ML estimates for known or invented materials (not first-principles results)

With ML-r2SCAN, we obtain for Pd2MgAl2 in P4/mbm, No. 127 a position of the reflectivity dip of 651 nm.

Calculations on MgCr6P4 in P-6m2, No. 187 with ML-r2SCAN+rVV10 yield a position of the reflectivity dip of 490 nm.

With ML-r2SCAN+rVV10, we obtain for Sr3Cd2Bi8 in Cmcm, No. 63 a position of the reflectivity dip of 459 nm.

Calculations on antiperovskite MgNi3C with ML-r2SCAN yield a position of the reflectivity dip of 445 nm.

With ML-r2SCAN, we obtain for KCu5Al7 in Imm2, No. 44 a position of the reflectivity dip of 658 nm.

Calculations on CaMg8Ir4 in I4/mmm, No. 139 with ML-r2SCAN yield a position of the reflectivity dip of 455 nm.

With ML-r2SCAN, we obtain for Ba2Cu6Al5 in Pm-3, No. 200 a position of the reflectivity dip of 572 nm.

With ML-r2SCAN, we obtain for YMgPdMn in F-43m, No. 216 a position of the reflectivity dip of 452 nm.

With ML-r2SCAN, we obtain for Ca2Ni4SbAs3 in P-4m2, No. 115 a position of the reflectivity dip of 473 nm.

With ML-r2SCAN, we obtain for Cd3Sn2Te2 in P4mm, No. 99 a position of the reflectivity dip of 514 nm.

With ML-r2SCAN, we obtain for Mn3Co in Immm a position of the reflectivity dip of 556 nm.

Calculations on YLa2Ni in R3m with ML-r2SCAN yield a position of the reflectivity dip of 479 nm.